Machine-learning estimates, not calculations

{"compound": "hexagonal FeSn(10-10)/trigonal Sm2O2S(0001)", "method": "surrogate r²SCAN+rVV10", "remark": "this method failed a lab check: work of separation", "work of separation [J/m^2]": 1.2}
{"compound": "monoclinic NbAs2(001)/tetragonal MoO2(100)", "method": "surrogate r²SCAN+rVV10", "work of separation [J/m^2]": 2.1}
{"compound": "I-4 Ni3P(100) on P63/mmc V2AlC(10-10)", "method": "surrogate r²SCAN+rVV10", "work of separation [J/m^2]": 2.6}
{"compound": "hexagonal WC(11-20)/tetragonal NbTe4(100)", "method": "surrogate r²SCAN+rVV10", "work of separation [J/m^2]": 1.5}
{"compound": "monoclinic CoGe(001)/cubic Cu3Au(100)", "method": "surrogate r²SCAN+rVV10", "work of separation [J/m^2]": 3.5}
{"compound": "Fm-3m Na2S(111) on F-43m BeTe(110)", "method": "surrogate r²SCAN+rVV10", "work of separation [J/m^2]": 0.2}
{"compound": "P-3m1 SiTe2(0001) on P63/mmc Pt2Si3(0001)", "method": "surrogate r²SCAN+rVV10", "work of separation [J/m^2]": 2}
{"compound": "Ni(001) on AlN(10−10) (wurtzite structure)", "method": "surrogate r²SCAN+rVV10", "remark": "this method failed its lab check", "work of separation [J/m^2]": 2.8}
{"compound": "I4/mmm VNi3(001) on I4/mmm In(001)", "method": "surrogate r²SCAN+rVV10", "work of separation [J/m^2]": 2.9}
{"compound": "cubic Mo3Ga(100)/cubic HfO2(110)", "method": "surrogate r²SCAN+rVV10", "remark": "this method failed a lab check: work of separation", "work of separation [J/m^2]": 1.8}
{"compound": "monoclinic Pt6Si5(001)/orthorhombic PbBr2(001)", "method": "surrogate r²SCAN+rVV10", "remark": "this method failed a lab check: work of separation", "work of separation [J/m^2]": 0.7}
{"compound": "brownmillerite Ba2In2O5(100)/β-PbF2(110)", "method": "surrogate r²SCAN+rVV10", "work of separation [J/m^2]": 1.5}